Estimates for ideal, clean interfaces

When a film of Sr2Ge(001) on LaBO3(100) is calculated with ML-r2SCAN+rVV10, the work of separation is 1.36 J/m².

We ran ML-r2SCAN+rVV10 on a film of Hf5Te4(110) on NbTe2(10-1) and found that its work of separation is 0.81 J/m².

We ran ML-r2SCAN+rVV10 on I4/mmm In(101) on Pm-3m AuZn(100) and found that its work of separation is 1.72 J/m².

We ran ML-r2SCAN+rVV10 on a film of PtSe2(0001) on ScS(100) and found that its work of separation is 0.85 J/m².